ML-r²SCAN gives sodium disulfide (I4_1/acd, #142) a bulk modulus of 28.0 GPa.